Estimates for ideal, clean interfaces

| crystal | functional | remark | work of separation W_sep [J/m²] |
|---|---|---|---|
| orthorhombic scandium monogermanide (111)/L10 NbIr (110) stack | surrogate r²SCAN+rVV10 | - | 3.3 |
| δ-NbN (100)/tetragonal Na2HgO2 (110) stack | surrogate r²SCAN+rVV10 | this method failed a lab check: work of separation | 2 |
| hexagonal magnesium diboride (10-11)/rhombohedral Ba2BiSbO6 (11-20) stack | surrogate r²SCAN+rVV10 | this method failed a lab check: work of separation | 2.5 |
| sodium (110) bonded to magnesium titanate (0001) | surrogate r²SCAN+rVV10 | this method failed a lab check: a work of adhesion's change between two substrates | 1 |
| palladium (111) bonded to Nb-terminated Nb2AlC (0001) | surrogate r²SCAN+rVV10 | this method has passed no lab check, and failed one on pairs that react | 5.5 |
| monoclinic Ni3Sn4 (100)/trigonal magnesium chloride (0001) stack | surrogate r²SCAN+rVV10 | this method failed a lab check: work of separation | 0.5 |
| tetragonal tungsten trioxide (001)/trigonal calcium metaantimonate (10-12) stack | surrogate r²SCAN+rVV10 | - | 0.7 |
| Ca(111) on La2SiO5(−101) (X1 oxyorthosilicate structure) | surrogate r²SCAN+rVV10 | this method failed a lab check: a work of adhesion's change between two substrates | 1 |
| P-3m1 Mg3Sb2(10-11) on Fm-3m SnF3(100) | surrogate r²SCAN+rVV10 | - | 0.6 |
| tetragonal V8N (100)/orthorhombic silver selenate (011) stack | surrogate r²SCAN+rVV10 | this method failed a lab check: work of separation | 4.6 |
| cubic ZrRu (110)/tetragonal Ca3BN3 (110) stack | surrogate r²SCAN+rVV10 | this method failed a lab check: work of separation | 1.8 |
| cubic ZrRh3 (110)/tin selenide (010) [Cmcm] stack | surrogate r²SCAN+rVV10 | this method failed a lab check: work of separation | 2.4 |
| Fm-3m LaSb(100) on P-3m1 NiTe2(0001) | surrogate r²SCAN+rVV10 | - | 0.8 |
| AlB2-type ytterbium disilicide (11-21)/bcc niobium (110) stack | surrogate r²SCAN+rVV10 | - | 3.4 |
| β-K2SO4 (100)/orthorhombic lanthanum gallate (110) stack | surrogate r²SCAN+rVV10 | - | 1.1 |
| rhombohedral KTbS2 (0001)/orthorhombic dicesium trisulfide (110) stack | surrogate r²SCAN+rVV10 | - | 0.5 |